Machine-learning estimates, not calculations

{"compound": "polar orthorhombic HfO2", "space_group": "Pca21", "system": "N atom occupying an O site next to Sc at a Hf site", "method": "surrogate HSE06", "remark": "shallow levels aren't counted", "0/-1 charge-state transition energy above the VBM [eV]": 2.19}